Within ML-HSE, Ge_P in MgIn4Sb3P3 in P-43m (remark: further charges may be stable) is found to have a transition level above valence band (0/-1) of 0.05 eV. Within ML-HSE06 + SOC, In0.5625Al0.4375As/MgSe on InAs(001) (remark: this method failed a lab check) is found to have an electron barrier from the first layer into the second of 0.71 eV. Within an ML model of the study of adsorption in HSE06+D4 (starting from r2SCAN's structures), ZrOsAl2 (010) in Cmcm is found to have an adsorption energy of O by HSE06+D4 of -2.20 eV. Within ML-r²SCAN, a V3Sc electrode on a-HfO2 (remark: a learned potential made the glass) is found to have a unrelaxed work of separation of 3.93 J/m². Within ML-r2SCAN+rVV10, the (001) surface of RbLi2PSe4 in I-42m is found to have a surface energy of 0.37 J/m². Within ML-HSE, Ti42Mn7Cr2As8 in Cmm2 is found to have an estimated band gap of 0.00 eV. Sr3YPb2O8 in P1 was studied in ML-r2SCAN+U, where its mean electron mass equals 0.89 electron masses. Within ML-r2SCAN+rVV10, Ge0.4Si0.1Te0.18Se0.32 glass (remark: a learned potential made the glass) is found to have a formation energy of -0.09 eV/atom. Pnma IrSi(010) on Pm-3m Ca3PN(110) was studied in ML-r2SCAN+rVV10 with HSE06 band edges (remark: this method failed a lab check), where its electron barrier equals 1.29 eV. Within ML-r2SCAN+rVV10, amorphous Al62Ba38 oxide (remark: a learned potential made the glass) is found to have a density of 4.11 g/cm³. Ge0.62Te0.26Se0.12 glass was studied in ML-r2SCAN with HSE06's shift (remark: a learned potential made the glass; this method failed a lab check), where its estimated Tauc gap equals 0.38 eV. Zn8PtGe15O40 in P2 was studied in ML-r2SCANh, where its estimated band gap equals 3.06 eV.